Compound, Theory, Remark, Result
Zn0.375Cd0.625S/CdSe on ZnS0.75Te0.25(001), ML-HSE06 + SOC, this method failed a lab check, valence band discontinuity ΔE_v (positive if higher in Zn₀.₃₇₅Cd₀.₆₂₅S) -0.83 eV
"InₓAl₁₋ₓAs (x = 0.75)/InₓAl₁₋ₓAs (x = 0.5625) heterojunction, coherently strained to (001)-oriented InP", ML-HSE06 + SOC, this method failed a lab check, valence band discontinuity ΔE_v (positive if higher in In₀.₇₅Al₀.₂₅As) 0.16 eV
"Zn₀.₇₅Cd₀.₂₅S₀.₈₁₂₅Se₀.₁₈₇₅/Ge₁₋ₓSnₓ (x = 0.125) heterojunction, coherently strained to (110)-oriented GaAs", ML-HSE06 + SOC, this method failed a lab check, valence band discontinuity ΔE_v (positive if higher in Zn₀.₇₅Cd₀.₂₅S₀.₈₁₂₅Se₀.₁₈₇₅) -2.15 eV
"In₀.₁₂₅Ga₀.₈₇₅P₀.₉₃₇₅Sb₀.₀₆₂₅/In₀.₃₁₂₅Ga₀.₆₈₇₅As₀.₈₁₂₅P₀.₁₈₇₅ heterojunction, coherently strained to (110)-oriented Ge", ML-HSE06 + SOC, this method failed a lab check, valence band discontinuity ΔE_v (positive if higher in In₀.₁₂₅Ga₀.₈₇₅P₀.₉₃₇₅Sb₀.₀₆₂₅) -0.28 eV
"In₀.₅Al₀.₅As₀.₇₅P₀.₂₅/CdS heterojunction, coherently strained to (001)-oriented InP", ML-HSE06 + SOC, this method failed a lab check, valence band discontinuity ΔE_v (positive if higher in In₀.₅Al₀.₅As₀.₇₅P₀.₂₅) 1.08 eV
"AlₓGa₁₋ₓN (x = 0.625)/In₀.₁₂₅Al₀.₁₂₅Ga₀.₇₅N heterojunction, coherently strained to (101̄0)-oriented Mg₀.₁₈₇₅Zn₀.₈₁₂₅O", ML-HSE06 + SOC, this method failed a lab check, valence band discontinuity ΔE_v (positive if higher in Al₀.₆₂₅Ga₀.₃₇₅N) -0.35 eV
Al0.875Ga0.125As/In0.3125Al0.6875P on GaAs(001), ML-HSE06 + SOC, this method failed a lab check, valence band discontinuity ΔE_v (positive if higher in Al₀.₈₇₅Ga₀.₁₂₅As) 0.33 eV
"ZnₓMg₁₋ₓS (x = 0.5625)/GaAs heterojunction, coherently strained to (001)-oriented GaAs", ML-HSE06 + SOC, this method failed a lab check, valence band discontinuity ΔE_v (positive if higher in Zn₀.₅₆₂₅Mg₀.₄₃₇₅S) -1.89 eV
"InₓGa₁₋ₓAs (x = 0.375)/In₀.₀₆₂₅Al₀.₂₅Ga₀.₆₈₇₅As₀.₄₃₇₅Sb₀.₅₆₂₅ heterojunction, coherently strained to (001)-oriented InP", ML-HSE06 + SOC, this method failed a lab check, valence band discontinuity ΔE_v (positive if higher in In₀.₃₇₅Ga₀.₆₂₅As) -0.31 eV
In0.1875Al0.125Ga0.6875As/In0.0625Al0.375Ga0.5625As0.1875P0.8125 on InAs0.5Sb0.5(001), ML-HSE06 + SOC, this method failed a lab check, valence band discontinuity ΔE_v (positive if higher in In₀.₁₈₇₅Al₀.₁₂₅Ga₀.₆₈₇₅As) 0.19 eV
"Si₁₋ₓGeₓ (x = 0.125)/Ge heterojunction, coherently strained to (001)-oriented Si₀.₆₈₇₅Ge₀.₃₁₂₅", ML-HSE06 + SOC, this method failed a lab check, valence band discontinuity ΔE_v (positive if higher in Si₀.₈₇₅Ge₀.₁₂₅) -0.83 eV
"ZnS₀.₀₆₂₅Se₀.₈₁₂₅Te₀.₁₂₅/In₀.₁₂₅Al₀.₆₈₇₅Ga₀.₁₈₇₅As₀.₅₆₂₅Sb₀.₄₃₇₅ heterojunction, coherently strained to (110)-oriented In₀.₂₅Ga₀.₇₅As", ML-HSE06 + SOC, this method failed a lab check, valence band discontinuity ΔE_v (positive if higher in ZnS₀.₀₆₂₅Se₀.₈₁₂₅Te₀.₁₂₅) -1.06 eV
AlP0.5625Sb0.4375/Al0.0625Ga0.9375P on AlAs0.75P0.25(001), ML-HSE06 + SOC, this method failed a lab check, valence band discontinuity ΔE_v (positive if higher in AlP₀.₅₆₂₅Sb₀.₄₃₇₅) 0.42 eV
Ge/Si0.5Ge0.5 on InP(001), ML-HSE06 + SOC, this method failed a lab check, valence band discontinuity ΔE_v (positive if higher in Ge) 0.29 eV
"AlₓGa₁₋ₓP (x = 0.25)/AlP heterojunction, coherently strained to (001)-oriented GaAs", ML-HSE06 + SOC, this method failed a lab check, valence band discontinuity ΔE_v (positive if higher in Al₀.₂₅Ga₀.₇₅P) 0.46 eV
"AlAs₁₋ₓSbₓ (x = 0.125)/Si₁₋ₓGeₓ (x = 0.21875) heterojunction, coherently strained to (110)-oriented AlP", ML-HSE06 + SOC, this method failed a lab check, valence band discontinuity ΔE_v (positive if higher in AlAs₀.₈₇₅Sb₀.₁₂₅) -0.06 eV
"Ge₁₋ₓSnₓ (x = 0.125)/InₓAl₁₋ₓP (x = 0.0625) heterojunction, coherently strained to (001)-oriented GaAs", ML-HSE06 + SOC, this method failed a lab check, valence band discontinuity ΔE_v (positive if higher in Ge₀.₈₇₅Sn₀.₁₂₅) 1.73 eV
Hg0.3125Mg0.6875Se0.8125Te0.1875/Hg0.1875Cd0.8125Se on InP(001), ML-HSE06 + SOC, this method failed a lab check, valence band discontinuity ΔE_v (positive if higher in Hg₀.₃₁₂₅Mg₀.₆₈₇₅Se₀.₈₁₂₅Te₀.₁₈₇₅) -0.07 eV
"Zn₀.₃₁₂₅Cd₀.₁₂₅Mg₀.₅₆₂₅S₀.₄₃₇₅Se₀.₅₆₂₅/MgS₀.₃₁₂₅Se₀.₄₃₇₅Te₀.₂₅ heterojunction, coherently strained to (001)-oriented MgS", ML-HSE06 + SOC, this method failed a lab check, valence band discontinuity ΔE_v (positive if higher in Zn₀.₃₁₂₅Cd₀.₁₂₅Mg₀.₅₆₂₅S₀.₄₃₇₅Se₀.₅₆₂₅) -0.62 eV
"InₓAl₁₋ₓAs (x = 0.4375)/InₓAl₁₋ₓAs (x = 0.125) heterojunction, coherently strained to (001)-oriented In₀.₅Al₀.₅As", ML-HSE06 + SOC, this method failed a lab check, valence band discontinuity ΔE_v (positive if higher in In₀.₄₃₇₅Al₀.₅₆₂₅As) 0.05 eV
"In₀.₄₃₇₅Al₀.₅Ga₀.₀₆₂₅P/MgSe₁₋ₓTeₓ (x = 0.0625) heterojunction, coherently strained to (001)-oriented AlP", ML-HSE06 + SOC, this method failed a lab check, valence band discontinuity ΔE_v (positive if higher in In₀.₄₃₇₅Al₀.₅Ga₀.₀₆₂₅P) 0.61 eV
"GaAs₁₋ₓSbₓ (x = 0.25)/InₓGa₁₋ₓP (x = 0.3125) heterojunction, coherently strained to (001)-oriented GaAs₀.₂₅Sb₀.₇₅", ML-HSE06 + SOC, this method failed a lab check, valence band discontinuity ΔE_v (positive if higher in GaAs₀.₇₅Sb₀.₂₅) 0.41 eV
"InSb/MgSe₁₋ₓTeₓ (x = 0.75) heterojunction, coherently strained to (001)-oriented CdTe", ML-HSE06 + SOC, this method failed a lab check, valence band discontinuity ΔE_v (positive if higher in InSb) 1.44 eV
InAs0.25P0.75/InSb on AlAs(001), ML-HSE06 + SOC, this method failed a lab check, valence band discontinuity ΔE_v (positive if higher in InAs₀.₂₅P₀.₇₅) -1.48 eV
"AlP₁₋ₓSbₓ (x = 0.1875)/AlₓGa₁₋ₓAs (x = 0.625) heterojunction, coherently strained to (110)-oriented GaAs", ML-HSE06 + SOC, this method failed a lab check, valence band discontinuity ΔE_v (positive if higher in AlP₀.₈₁₂₅Sb₀.₁₈₇₅) -0.10 eV
"InAs₁₋ₓPₓ (x = 0.75)/In₀.₀₆₂₅Al₀.₅Ga₀.₄₃₇₅P heterojunction, coherently strained to (001)-oriented InP", ML-HSE06 + SOC, this method failed a lab check, valence band discontinuity ΔE_v (positive if higher in InAs₀.₂₅P₀.₇₅) 0.05 eV
"HgₓZn₁₋ₓSe (x = 0.1875)/AlP heterojunction, coherently strained to (001)-oriented GaAs", ML-HSE06 + SOC, this method failed a lab check, valence band discontinuity ΔE_v (positive if higher in Hg₀.₁₈₇₅Zn₀.₈₁₂₅Se) 0.18 eV
"InₓGa₁₋ₓAs (x = 0.125)/InₓAl₁₋ₓAs (x = 0.5) heterojunction, coherently strained to (001)-oriented In₀.₁₂₅Ga₀.₈₇₅As", ML-HSE06 + SOC, this method failed a lab check, valence band discontinuity ΔE_v (positive if higher in In₀.₁₂₅Ga₀.₈₇₅As) 0.17 eV
"In₀.₂₅Ga₀.₇₅As₀.₆₂₅P₀.₃₇₅/GaAs₁₋ₓSbₓ (x = 0.1875) heterojunction, coherently strained to (001)-oriented GaAs", ML-HSE06 + SOC, this method failed a lab check, valence band discontinuity ΔE_v (positive if higher in In₀.₂₅Ga₀.₇₅As₀.₆₂₅P₀.₃₇₅) -0.41 eV
"ZnₓCd₁₋ₓTe (x = 0.0625)/Hg₀.₅Mg₀.₅S₀.₂₅Te₀.₇₅ heterojunction, coherently strained to (001)-oriented Zn₀.₇₅Cd₀.₂₅Te", ML-HSE06 + SOC, this method failed a lab check, valence band discontinuity ΔE_v (positive if higher in Zn₀.₀₆₂₅Cd₀.₉₃₇₅Te) 0.30 eV
"GaAs₁₋ₓPₓ (x = 0.125)/HgₓMg₁₋ₓS (x = 0.0625) heterojunction, coherently strained to (001)-oriented GaAs", ML-HSE06 + SOC, this method failed a lab check, valence band discontinuity ΔE_v (positive if higher in GaAs₀.₈₇₅P₀.₁₂₅) 2.21 eV
"AlAs₁₋ₓSbₓ (x = 0.8125)/GaAs₁₋ₓSbₓ (x = 0.8125) heterojunction, coherently strained to (001)-oriented GaAs", ML-HSE06 + SOC, this method failed a lab check, valence band discontinuity ΔE_v (positive if higher in AlAs₀.₁₈₇₅Sb₀.₈₁₂₅) -0.46 eV